crystal & space group & theory & remark & result \\
\hline
Cu2 P3 Sb7 Sc3 Zr5 & P4/mmm & ML-DFT-r2SCAN & - & spectral reflectance R(λ) at 550 nm 50.8 % \\
C₁₆H₂₂Cl₂O₅ & P1 & ML-r2SCAN+rVV10 shifted to the HSE06 gap & - & estimated offset of the absorption onset above the band gap 0.068 eV \\
CaZrNi2Bi2 & I-42d & ML-DFT-r2SCAN & - & estimated minimum direct energy gap 0.56 eV \\
Bi1 La3 Te6 & P2₁/m & ML-r2SCAN+rVV10 & - & electron mass parallel to the c-axis 1.17 m0 \\
Br6 Cd1 Cs2 Mn1 & P-3m1 & ML-r2SCAN+U+rVV10 shifted to the HSE06 gap & - & Abbe number 27.8 \\
Co1 Mn1 O6 Sn2 & P4₂mc & ML-r2SCAN+U & - & electron effective mass in the ab plane 0.35 m0 \\
C₇H₁₂O₁₀PbSe & P-1 & ML-r2SCAN + SOC & - & r2SCAN band gap with spin-orbit coupling 3.36 eV \\
a-Hf–Al–O–N (32.6 at.% Hf, 2.5 at.% Al, 57.2 at.% O and 7.8 at.% N) & - & ML-r2SCAN+rVV10 & a learned potential made the glass & mean cation coordination number 6.19 \\
Ir1 Mn1 Nb1 Te1 & Pmmm & ML-DFT-r2SCAN & - & average volume per atom 18.8 Å^3/atom \\
C2 Cu3 Y9 & P-3m1 & ML-DFT-r2SCAN & - & elastic stiffness constant C13 39 GPa \\
MgBe2O6 & Pmn21 & ML-r2SCAN+U and HSE06 & - & largest shear piezoelectric strain coefficient 8.4 pC/N \\
Br3 H8 N1 S2 Zn1 & P2₁/c & ML-r2SCAN + SOC & - & linear spin-splitting coefficient for holes 0.0000 eV Å \\